## ZrSBr (0001) in R3m, no. 160
ML-r2SCAN+rVV10 results
surface energy: 0.2 J/m2

## K0.5Ag0.5SbO3/SrTiO3 interface, (001) orientation, at the in-plane lattice constant of YScO3
an ML model of a dielectric-dependent hybrid + spin-orbit coupling results
remark: this method failed a lab check
hole barrier from the first layer into the second: 0.1 eV

## melt-quenched amorphous Si0.82Ba0.08K0.06Zn0.04O1.79
ML-r²SCAN results
remark: a learned potential made the glass
static dielectric constant: 5.4

## V2Y3Gd3Sb4O24 in I-4m2, no. 119, at T = 300 K
ML-r²SCAN results
isotopically pure lattice thermal conductivity: 3.0 W/(m K)

## TaZr4C4 (310) in I4/m, no. 87
ML-PBEsol results
work function: 3.6 eV

## MgSb2Te4 in C2/m, no. 12
ML-r2SCAN+rVV10 results
estimated band gap: 0.7 eV

## Ga2Ni3 (130) in Cmcm, no. 63
ML-r²SCAN results
work function: 4.7 eV

## PaSr2Li3Se6 in C2/m, no. 12, Sr-site vacancy
ML-r2SCAN+rVV10 with HSE06 band edges results
remark: further charges may be stable
transition level above valence band (0/-1): 0.7 eV

## VPd2/InAs (110) interface
ML-r²SCAN results
interface energy: 0.3 J/m²

## zinc tin diphosphide (ZnSnP2) in P-4m2, no. 115, (101)-oriented surface, from the bulk band edges
ML-HSE06 results
ionization energy: 5.3 eV

## Ge2P2S7 in Pm, (001) surface
ML-r²SCAN results
surface energy: 0.0 J/m2

## In2Ti2Se3S in P-62m, no. 189
ML-r2SCAN+rVV10 results
plasma frequency: 2.1 eV